Estimates, from a fitted model

ML-estimated melting point [kelvin]
CrRe3Te7Br10 is 724
GdRh2Sb is 1724
TiS2Sb is 1298
B2Cl9Na3 is 406
Ge2H2O3 is 503
Ge3Ir2 is 1481
C6Br6 is 574
Ca2Zn17 is 1031